Ge(110) covered by YH2; ML-r²SCAN with HSE06 band edges (remark: this method failed a lab check); Schottky barrier Φ_n: 0.51 eV
3C-SiC(001) covered by Fe; ML-r²SCAN with HSE06 band edges (remark: this method failed a lab check); Schottky barrier Φ_n: 0.42 eV
VPt on Ge(110); ML-r²SCAN with HSE06 band edges (remark: this method failed a lab check); Schottky barrier Φ_n: 0.61 eV
ZnO(10-10) covered by YCu2; ML-r²SCAN with HSE06 band edges (remark: this method failed a lab check); Schottky barrier Φ_n: -0.30 eV
AlP(110) covered by NbIr3; ML-r²SCAN with HSE06 band edges (remark: this method failed a lab check); Schottky barrier Φ_n: 0.69 eV
Ge(110) covered by ScRh; ML-r²SCAN with HSE06 band edges (remark: this method failed a lab check); Schottky barrier Φ_n: 0.41 eV
Si(001) covered by PdSb; ML-r²SCAN with HSE06 band edges (remark: this method failed a lab check); Schottky barrier Φ_n: 0.61 eV
TaIr on c-BN(001); ML-r²SCAN with HSE06 band edges (remark: this method failed a lab check); Schottky barrier Φ_n: 3.33 eV
AlN(10-10) covered by Zr3Cu4Si2; ML-r²SCAN with HSE06 band edges (remark: this method failed a lab check); Schottky barrier Φ_n: 2.46 eV
Si(110) covered by BeCu, with interfacial Cl; ML-r²SCAN with HSE06 band edges (remark: this method failed a lab check); Schottky barrier Φ_n: 0.39 eV
ScCu on diamond(110); ML-r²SCAN with HSE06 band edges (remark: this method failed a lab check); Schottky barrier Φ_n: 4.38 eV
Si(001) covered by HfOs, with interfacial Li; ML-r²SCAN with HSE06 band edges (remark: this method failed a lab check); Schottky barrier Φ_n: 0.30 eV